Surrogate-model predictions

monoclinic strontium metaniobate (010) covered by orthorhombic ruthenium diboride (110); ML-predicted r2SCAN+rVV10 (remark: this method failed a lab check: work of separation); work of separation W$_{sep}$ 1.74 J m⁻²